Estimated by a model fitted to DFT

crystal, functional, remark, ideal work of separation [J/m2]
SnO₂(101) on ScPO₄(110), estimated r²SCAN+rVV10, -, 1.38
TiSi₂(010) (Cmcm) on Si₂N₂O(110), estimated r²SCAN+rVV10, this method failed a lab check: work of separation, 2.72